Machine-learning estimates, not calculations

P6/mmm SrAg5(0001) on Pmc21 InGaN2(010) [wurtzite (10-10)] | ML-estimated r2SCAN+rVV10 (remark: this method failed a lab check: work of separation) | work of separation 1.98 J/m²
I4/mmm In(001) on Fm-3m LaTe(100) | ML-estimated r2SCAN+rVV10 | work of separation 1.24 J/m²